a-Ag0.41In0.04Se0.55
functional: ML-r2SCAN with HSE06's shift
remark: a learned potential made the glass; this method failed a lab check
predicted E_g (Tauc): 0.8 eV

interface of LaAl0.5In0.5O3 with LaAl0.75Lu0.25O3 on a (001) YGa0.25Lu0.75O3 substrate
functional: an ML model of a dielectric-dependent hybrid + SOC
remark: this method failed a lab check
band offset CBM(LaAl0.75Lu0.25O3) − CBM(LaAl0.5In0.5O3): 0.0 eV

Si with an amorphous Ga0.7Hf0.3O1.65 overlayer
functional: ML-r2SCAN with hybrid band edges
remark: a learned potential made the glass; this method failed a lab check
electron barrier height: 0.2 eV

SrMn2CdNiPt3O11 in No. 13
functional: ML-r2SCAN+U
predicted band gap: 0.8 eV